formula; theory; remark; electron injection barrier [eV]
PdTe2/ML GeSe; ML-r2SCAN+rVV10 with HSE06 band edges; this method failed a lab check; 1.3
Pd(100)/ML GeSe; ML-r2SCAN+rVV10 with HSE06 band edges; this method failed a lab check; 0.8
Cu3Au(111)/ML ZrNCl; ML-r2SCAN+rVV10 with HSE06 band edges; this method failed a lab check; 0.2
CuZn(110)/ML Bi2Te3; ML-r2SCAN+rVV10 with HSE06 band edges; this method failed a lab check; -0.8
monolayer TiS3 on ZrC(100); ML-r2SCAN+rVV10 with HSE06 band edges; this method failed a lab check; 0.2
monolayer GaTe on Rh(111); ML-r2SCAN+rVV10 with HSE06 band edges; this method failed a lab check; 0.9
Ti2CCl2/ML BiOBr; ML-r2SCAN+rVV10 with HSE06 band edges; this method failed a lab check; -0.1
TiTe2/ML GaTe; ML-r2SCAN+rVV10 with HSE06 band edges; this method failed a lab check; 1.3